Estimated by a model fitted to DFT

estimated r²SCAN+rVV10 predicts that the cubic ScPd$_3$(100)/α-MoB(001) interface has a work of separation W$_{sep}$ of 3.8 J/m^2. estimated r²SCAN+rVV10 gives Pm-3n Nb3Pt(110) on Fd-3m Gd2Sn2O7(110) (remark: this method failed a lab check: work of separation) a work of separation W$_{sep}$ of 2.6 J/m^2. estimated r²SCAN+rVV10 predicts that P-62m Pd2Ge(10-10) on C2 Ni5Ge3(110) has a work of separation W$_{sep}$ of 3 J/m^2. estimated r²SCAN+rVV10 gives Cmc21 Sr2Nb2O7(010) on Fm-3m CaS(100) a work of separation W$_{sep}$ of 0.6 J/m^2. estimated r²SCAN+rVV10 gives the cubic CsBr(100)/CsCl-type TlCl(100) interface a work of separation W$_{sep}$ of 0.3 J/m^2. estimated r²SCAN+rVV10 gives Pnnm InS(100) on C2/m Sb2AsS2(20-1) a work of separation W$_{sep}$ of 0.2 J/m^2. estimated r²SCAN+rVV10 predicts that Fd-3m MgCu2(111) on Fm-3m CoSi2(111) has a work of separation W$_{sep}$ of 3 J/m^2. estimated r²SCAN+rVV10 predicts that the CrB-type TaB(111)/L12 ScRh$_3$(100) interface has a work of separation W$_{sep}$ of 5.6 J/m^2. estimated r²SCAN+rVV10 gives the B2 VTc(100)/tetragonal LaCuOSe(100) interface (remark: this method failed a lab check: work of separation) a work of separation W$_{sep}$ of 2.3 J/m^2. estimated r²SCAN+rVV10 gives I41/amd Mg2NF(001) on Pm-3m BaZrO3(100) a work of separation W$_{sep}$ of 2.7 J/m^2. estimated r²SCAN+rVV10 gives the hexagonal SrPd$_5$(11-21)/hexagonal GaN(10-10) interface (remark: this method failed a lab check: work of separation) a work of separation W$_{sep}$ of 2.3 J/m^2. estimated r²SCAN+rVV10 gives the bcc Ta(100)/cubic LaAlO$_3$(100) interface (remark: this method failed a lab check: work of separation) a work of separation W$_{sep}$ of 2.1 J/m^2. estimated r²SCAN+rVV10 predicts that the hexagonal WB$_2$(0001)/rhombohedral CaPtF$_6$(11-20) interface (remark: this method failed a lab check: work of separation) has a work of separation W$_{sep}$ of 4.2 J/m^2. estimated r²SCAN+rVV10 gives the tetragonal Cr$_5$B$_3$(112)/tetragonal TiAl(110) interface a work of separation W$_{sep}$ of 4.2 J/m^2. estimated r²SCAN+rVV10 predicts that I4/mmm WSi2(110) on P63/mmc RhTe(10-11) has a work of separation W$_{sep}$ of 3 J/m^2. estimated r²SCAN+rVV10 predicts that the fluorite ThO$_2$(110)/rock-salt NiO(100) interface has a work of separation W$_{sep}$ of 1.1 J/m^2. estimated r²SCAN+rVV10 predicts that Co(0001) on W2C(101) (ζ-Fe2N structure) (remark: this method has passed no lab check, and failed one on pairs that react) has a work of separation W$_{sep}$ of 4.5 J/m^2. estimated r²SCAN+rVV10 predicts that P63/mmc Ti2AlN(10-10) on P4/mmm NbRu(101) has a work of separation W$_{sep}$ of 3.1 J/m^2. estimated r²SCAN+rVV10 predicts that Fd-3m TiW(100) [bcc (100)] on Pm-3m YbIn(111) has a work of separation W$_{sep}$ of 2.9 J/m^2. estimated r²SCAN+rVV10 gives the orthorhombic LaYO$_3$(100)/cubic GeTe(110) interface a work of separation W$_{sep}$ of 1 J/m^2. estimated r²SCAN+rVV10 predicts that the cubic Sc$_3$InN(100)/tetragonal Cu$_2$CdSiTe$_4$(001) interface (remark: this method failed a lab check: work of separation) has a work of separation W$_{sep}$ of 2.4 J/m^2. estimated r²SCAN+rVV10 gives the cubic HfW$_2$(110)/monoclinic Cu$_2$SiS$_3$(010) interface (remark: this method failed a lab check: work of separation) a work of separation W$_{sep}$ of 3.5 J/m^2. estimated r²SCAN+rVV10 predicts that the cubic MgPd(111)/cubic Yb(100) interface has a work of separation W$_{sep}$ of 2.8 J/m^2. estimated r²SCAN+rVV10 gives the trigonal Sb$_2$Te(0001)/C40 TaGe$_2$(10-11) interface a work of separation W$_{sep}$ of 0.9 J/m^2.